A machine-learned model estimated all of the following values to approximate the stated functional; they are not calculations or measurements. Some random noise has been added.

At the surrogate HSE06 hybrid DFT level, the pair dissociation energy (energy needed to split the neutral pair into isolated neutral defects) for the W vacancy adjacent to one F atom in place of a host Se atom in single-layer tungsten diselenide is 2.03 eV.
Density functional theory with surrogate HSE06 hybrid DFT puts the pairing energy for neutral defects (positive = bound) for Bi on Zn's site next to H on O's site in wurtzite ZnO (P63mc) at 1.25 eV.
The association energy (neutral pair from neutral constituents, positive means attraction) that surrogate HSE06 hybrid DFT assigns to a Mo interstitial paired with a Zn interstitial in baddeleyite (zirconia) is 0.3 eV.
System: the nearest-neighbour pair of the C adatom and a vacancy left by a missing W atom in single-layer tungsten disulfide; functional: surrogate HSE06 hybrid DFT; association energy (energy released on pairing, with all species neutral): about 2.4 eV.
The surrogate HSE06 hybrid DFT value of the pair binding energy (neutral defects, isolated defects minus complex) for the iron–arsenic complex (Fe_i–As_O) in alpha-quartz silicon(IV) oxide (P3221) is about 4.2 eV.
Question: For a tin-site vacancy next to palladium in an interstitial position in α-tin monoxide (P4/nmm, No. 129), what is the binding energy (positive if they attract) (between neutral defects) in surrogate HSE06 hybrid DFT? Answer: 1.12 eV.
The surrogate HSE06 hybrid DFT prediction for the pairing energy (energy released on pairing) for neutral defects of the N-Re pair (N(i)–Re(Sc)) in cubic Sc2O3 (Ia-3, No. 206) is 2.64 eV.
